ML-r2SCAN+rVV10 predicts that the Lu₂GeI₂ bilayer (remark: this method failed a lab check) has an interlayer separation energy of 0.239 J/m².
ML-r2SCAN+rVV10 predicts that the Ta₂NiSe₆ bilayer (remark: this method failed a lab check) has an interlayer separation energy of 0.336 J/m².